{"formula": "CuZnGaSe₃", "sg": "C2/c", "case": "at T = 300 K", "xc": "ML-r²SCAN+rVV10", "lattice thermal conductivity κ_pure of isotopically pure material [W/mK]": 7}
{"formula": "Nb in Pt at 550 K", "xc": "ML-DFT (r2SCAN)", "GB segregation free energy [eV]": -0.1}
{"formula": "junction between Al₀.₃₁₂₅Ga₀.₆₈₇₅As₀.₂₅Sb₀.₇₅ and AlGaSb (Al fraction 0.625) (substrate: InP(001))", "xc": "ML-HSE06 with spin–orbit coupling", "remark": "this method failed a lab check", "conduction band lineup (Al₀.₆₂₅Ga₀.₃₇₅Sb measured from Al₀.₃₁₂₅Ga₀.₆₈₇₅As₀.₂₅Sb₀.₇₅) [eV]": 0.0}
{"formula": "B1 LiF(100)/cubic Mg₂Sn(110) stack", "xc": "ML-r²SCAN+rVV10 with HSE06 band edges", "valence band lineup (LiF measured from Mg₂Sn) [eV]": -7.1}
{"formula": "Ca2Al4ZnIn3", "sg": "P-4m2", "xc": "ML-DFT (r2SCAN)", "modulus of elasticity in shear [GPa]": 25}
{"formula": "ordered ZnSe₀.₅Te₀.₅", "sg": "Pmc2₁", "case": "substitutional lithium impurity at the zinc site", "xc": "an ML model of the study of a defect (r²SCAN, against HSE06's band edges, with one trapped carrier's self-interaction removed)", "remark": "further charges may be stable", "formation energy of the defect with the Fermi level at mid-gap, under growth conditions that favour it [eV]": -0.1}
{"formula": "Ni(111)–WSi₂(110) interface", "xc": "ML-r²SCAN+rVV10", "remark": "this method failed a lab check", "work of separation [J/m²]": 4.6}
{"formula": "RbHg₃Zn₃GeAs₃S₁₂", "sg": "R3", "xc": "ML-r²SCAN+rVV10", "modulus of elasticity in shear [GPa]": 15}
{"formula": "amorphous Y69Nb31 oxide", "xc": "ML-r²SCAN+rVV10", "remark": "a learned potential made the glass", "modulus of elasticity [GPa]": 108}
{"formula": "amorphous Ge18Te46S36", "xc": "ML-r²SCAN+rVV10", "remark": "a learned potential made the glass", "modulus of elasticity [GPa]": 18}
{"formula": "Rb₅Te₃", "sg": "I4/m", "case": "(110)-oriented surface", "xc": "ML-DFT (r2SCAN)", "OOH adsorption energy (r2SCAN) [eV]": 3.1}
{"formula": "Sc4Au3Al", "sg": "R-3m", "case": "(10-10) surface", "xc": "ML-DFT (r2SCAN)", "specific surface energy [J/m²]": 1.4}
{"formula": "LiSrIrF₆", "sg": "P312", "xc": "ML-DFT (r2SCAN)", "static dielectric constant ε_0": 6.1}
{"formula": "tetragonal ZnGeAs₂(100) grown on cubic InAs(110)", "xc": "ML-r²SCAN+rVV10", "remark": "this method failed a lab check", "work of separation [J/m²]": 0.9}
{"formula": "TlErS₂", "sg": "R3̄m", "case": "(101̄10)-oriented surface, from the bulk band edges", "xc": "ML-hybrid DFT (HSE06)", "remark": "4f levels left out", "ionisation energy [eV]": 4.8}
{"formula": "glassy Al₀.₅Hf₀.₃₁La₀.₁₉O₁.₆₅₅", "xc": "ML-DFT (r2SCAN)", "remark": "a learned potential made the glass", "zero-frequency dielectric constant": 15}
{"formula": "Ni2Ge", "sg": "Pnma", "case": "(101) surface", "xc": "ML-DFT (r2SCAN)", "work function φ [eV]": 4.9}
{"formula": "MoRu₂C₃O₁₂", "sg": "Fdd2", "xc": "ML-r²SCAN+rVV10", "E_f [eV per atom]": -1.4}
{"formula": "LaV₂Bi₃O₁₁", "sg": "P6₃22", "xc": "ML-DFT (r2SCAN)", "direction-averaged coefficient of linear thermal expansion (CLTE) at 300 K [ppm/K]": 9}
{"formula": "AgBi₂Cl₇", "sg": "P1̄", "xc": "ML-hybrid DFT (HSE06)", "predicted energy band gap [eV]": 3.7}
{"formula": "glassy Si₀.₃₉La₀.₃₉Sc₀.₂₂O₁.₆₉₅", "xc": "ML-DFT (r2SCAN)", "remark": "a learned potential made the glass", "predicted electronic gap counting tail states [eV]": 4.4}
{"formula": "ZrSi2Bi2Ir2Au5", "sg": "Pmmm", "xc": "ML-DFT (r2SCAN)", "modulus of elasticity in shear [GPa]": 36}
{"formula": "Sr₂Cu₂ThTe₅", "sg": "C2/m", "case": "neutral tellurium vacancy, at the Te-rich extreme", "xc": "ML-DFT (r2SCAN)", "defect formation enthalpy ΔH_f [eV]": 3.0}
{"formula": "MgCaSi", "sg": "Pnma", "case": "substitutional antimony impurity at the silicon site", "xc": "ML-hybrid DFT (HSE06)", "remark": "further charges may be stable", "trap level E_t − E_v (+1/0) [eV]": 0.3}